Hf₂NbAl₂ZnGa₂ [Pmmm, #47]; ML-r2SCAN; predicted band gap 0.0 eV
Sc₃Ti₃RuSb₂ [P6̄2m, #189]; ML-r2SCAN; predicted band gap 0.0 eV